According to an ML model of the study of adsorption in HSE06 (starting from r2SCAN's structures), the (001) YAu3Ga surface (Pnma, no. 62) has a HSE06 adsorption energy of H of -0.13 eV. According to ML-r2SCAN+rVV10, Pnma Cr3C (001) with a Pm-3m MgAg (110) overlayer (remark: this method failed a lab check) has a W_sep of 3.04 J m-2. At the ML-r2SCAN with HSE06 band edges level, a LaNi3/InAs (001) stack (remark: this method failed a lab check) shows an electron Schottky barrier of -0.73 eV. At the ML-r2SCAN level, the (010) Mg5Ti15Zn4Rh16 surface (C2/m, no. 12) shows a surface energy of 1.79 J m-2. According to ML-r2SCAN, Ca2NiAl4Ge2 (I4/mmm, no. 139) has a ħω_p of 2.22 eV. According to ML-r2SCAN+rVV10, the (10-11) Ni2BiSb surface (P-6m2, no. 187) has a surface energy of 1.09 J m-2. At the ML-r2SCAN+rVV10 level, amorphous Ge39Sn10Si30Te21 (remark: a learned potential made the glass) shows a Young's modulus (Y) of 59 GPa. According to ML-r2SCAN+rVV10, amorphous Ca64As10Te20Ga6 (remark: a learned potential made the glass) has an E_form of -0.80 eV per atom. According to ML-DD-RSH-CAM, Si incorporated on the Ga sublattice in CuGaSe2 (I-42d, no. 122) (remark: further charges may be stable) has an E(+1/0) - E_VBM of 1.88 eV. According to ML-r2SCAN, amorphous Mg16.6Sn14.2In6.9Ga2.8O59.5 (remark: a learned potential made the glass) has an ε(0) of 13.4. According to ML-r2SCAN, IrAs2 (P21/c) (remark: without LO-TO splitting) has a highest-frequency Γ mode without LO–TO splitting of 311 cm⁻¹. At the ML-r2SCAN+rVV10 with HSE06 band edges level, Fd-3m Ge(111) on C2/c SrSiO3(11-1) shows a valence band offset (Ge relative to SrSiO3) of 4.30 eV. According to ML-r2SCAN+U, NiMo2O7 (Pnna, no. 52) has a conduction-band effective mass of 2.47 m_0. At the ML-r2SCAN level, Rh3Be2As (P-3m1) shows a shear modulus μ of 73 GPa. According to ML-r2SCAN+rVV10 with HSE06 band edges, the Pca21 ZrO2 (110)/P4mm BaTiO3 (110) interface has a valence band offset (ZrO2 relative to BaTiO3) of -0.37 eV. According to ML-r2SCAN, a neutral O monovacancy in ZnCu4Bi3O8 (P-3, no. 147) (μ_O at the O-rich limit) has an energy of formation of 2.66 eV.